Task: estimate the ML-HSE06+D3 result for Fr2Cu2Sn5O8 in P212121.
Answer: predicted VBM–CBM gap 2.5 eV

Q: What does ML-r2SCAN+rVV10 give for P63/mmc MoS2(0001) on I-42d AgAlS2(101), fit 2 (remark: this method failed a lab check)?
A: The work of separation per unit area is 0.3 J/m2.

Task: estimate the ML-r²SCAN result for Cu2LaGeP in I4mm.
Answer: shear modulus G 57 GPa

Q: What does ML-r²SCAN give for YSn2O3Cl in P-1?
A: The effective mass of a hole (m*h) is 1.1 mₑ.